Machine-learning estimates, not calculations

At the ML-predicted r²SCAN+rVV10 level, AuCu3-type TmIn3(100) grown on orthorhombic RuAs2(101) (remark: this method failed a lab check: work of separation) shows a work of separation of 2.5 J/m².
According to ML-predicted r²SCAN+rVV10, monoclinic Ni3Sn4(001) grown on hexagonal K3As(10-10) (remark: this method failed a lab check: work of separation) has a work of separation of 0.6 J/m².
According to ML-predicted r²SCAN+rVV10, P4/mmm Ba2Nb5O9(001) on P63/mmc WSe2(0001) (remark: this method failed a lab check: work of separation) has a work of separation of 0.9 J/m².
According to ML-predicted r²SCAN+rVV10, cubic CdF2(111) grown on trigonal Ho2O2Se(0001) has a work of separation of 1.6 J/m².
According to ML-predicted r²SCAN+rVV10, hexagonal YCu5(11-21) grown on monoclinic TaAs2(10-1) has a work of separation of 2.3 J/m².
At the ML-predicted r²SCAN+rVV10 level, orthorhombic ScSi(010) grown on orthorhombic Ru5Si3(010) shows a work of separation of 4 J/m².
At the ML-predicted r²SCAN+rVV10 level, the MoB2(01−12)–Sn(100) interface (remark: this method has passed no lab check, and failed one on pairs that react) shows a work of separation of 2.2 J/m².
At the ML-predicted r²SCAN+rVV10 level, Pm-3m CoAl(111) on Fm-3m Ac(111) shows a work of separation of 3.7 J/m².
According to ML-predicted r²SCAN+rVV10, rock-salt NdTe(100) grown on cubic PbS(110) (remark: this method failed a lab check: work of separation) has a work of separation of 0.8 J/m².
According to ML-predicted r²SCAN+rVV10, aragonite-type NdBO3(100) grown on cubic CaO(100) has a work of separation of 0.8 J/m².
At the ML-predicted r²SCAN+rVV10 level, α-V3S(101) grown on tetragonal Nb3B2(110) shows a work of separation of 3.9 J/m².
According to ML-predicted r²SCAN+rVV10, the Sr-terminated SrHfO3(101)–TiN(001) interface (remark: this method failed a lab check: a work of adhesion's change between two substrates) has a work of separation of 1.1 J/m².
According to ML-predicted r²SCAN+rVV10, I4/mcm Nb5Si3(100) on P-1 HfZrO4(001) [baddeleyite (001)] (remark: this method failed a lab check: work of separation) has a work of separation of 2.2 J/m².
According to ML-predicted r²SCAN+rVV10, Pnma Fe3C(010) on Pm-3m HoHg(110) has a work of separation of 2.9 J/m².
According to ML-predicted r²SCAN+rVV10, Pnma TcP3(100) on P63/mmc MoTe2(0001) has a work of separation of 0.5 J/m².
According to ML-predicted r²SCAN+rVV10, hexagonal C(0001) grown on C40 NbGe2(10-10) has a work of separation of 0.7 J/m².